# ML estimates for known or invented materials

Q: What does ML-HSE give for PdCaNiBi (F-43m)?
A: The enthalpy of formation is -0.39 eV per atom.

Q: What does ML-GGA-PBEsol give for Sc29Ta8Ag43 (I-42m)?
A: The enthalpy of formation is -0.14 eV per atom.